At the ML-r2SCAN+rVV10 level, amorphous As28Ge28Se44 (remark: a learned potential made the glass) shows a formation energy of -0.08 eV/atom.